These calculated values have been blurred a little, so none is exact.

Checked the approximate DFT-r2SCAN E(0/-2) - E_VBM for a pair made of B at the Ge position and a H interstitial defect in zinc-blende Si0.5Ge0.5 (an ordered alloy) and got 0.72 eV.
Q: What is the approximate DFT-HSE06 E(-3/-4) - E_VBM for Nb on Zr's site next to a vacancy of Zr in monoclinic ZrO2 (P21/c)? A: about 4.72 eV.
The approximate DFT-r2SCAN E(+1/0) - E_VBM for a pair made of W at the Hf position and a H interstitial defect in monoclinic HfO2 (P2_1/c) is about 3.20 eV.
The E(+1/-1) - E_VBM for a H interstitial defect in h-BN, according to approximate DFT-r2SCAN, is 2.23 eV.
We report the approximate PBE0 E(0/-1) - E_VBM for a pair made of Ca at the Al position and Ti at the Al position in α-Al2O3 as 5.13 eV.
Approximate DFT-r2SCAN | a pair made of La at the Hf position and a H interstitial defect in m-HfO2 | E(+1/0) - E_VBM | 0.0 eV
Result for N on C's site next to interstitial H in C (Fd-3m), approximate DFT-r2SCAN level, E(+1/0) - E_VBM: -0.2 eV.
The short answer is that the approximate DFT-HSE06 E(-1/-2) - E_VBM for a pair made of Al at the Si position and B at the Si position in beta-Si3N4 (P6_3/m) is 1.5 eV.
As for a N monovacancy in wurtzite AlN (P6_3mc), the E(0/-1) - E_VBM with approximate DFT-HSE06 comes out at about 4.14 eV.
The approximate DFT-r2SCAN value of the E(0/-1) - E_VBM for a pair made of F at the O position and a Hf monovacancy in HfO2 (hafnium oxide) (Pca2_1) (remark: the host may rearrange around F_O–v_Hf(0); F_O–v_Hf can rearrange into a lower defect) is 0.5 eV.
Q: What is the approximate PBE0 E(0/-2) - E_VBM for a pair made of F at the O position and a Ge monovacancy in rutile GeO2 (remark: the host may rearrange around F_O–v_Ge(0); F_O–v_Ge can rearrange into a lower defect)? A: 1.38 eV.
The value we adopt for the approximate DFT-r2SCAN E(+1/0) - E_VBM of a pair made of vanadium at the Si position and a F interstitial defect in 4H-SiC is about 0.24 eV.
If you need the E(+2/0) - E_VBM for a pair made of Cl at the O position and a H interstitial defect in sapphire (Al2O3), approximate DFT-r2SCAN gives about 4.13 eV.
Q: What is the approximate DFT-HSE06 E(+1/0) - E_VBM for Al on Si's site next to interstitial K in α-quartz SiO2 (P3221)? A: 0.43 eV.
For a pair made of a N-on-O antisite defect and an O monovacancy in sinoite (Si2N2O), the E(+1/0) - E_VBM expected from approximate DFT-HSE06 is 2.36 eV.
